Surrogate-model predictions

surrogate HSE06 predicts that Lu on Hf's site next to Re on Hf's site in monoclinic HfO2 (P21/c) has a binding energy (positive if they attract) (Lu_Hf(-1) + Re_Hf(0) → Lu_Hf–Re_Hf(-1)) of 0.06 eV.
ML-predicted HSE06 predicts that a pair made of bromine on the carbon site and ruthenium on the silicon site in 4H-SiC has a binding energy (positive if they attract) (Br_C(+1) + Ru_Si(-1) → Br_C–Ru_Si(0)) of 1.83 eV.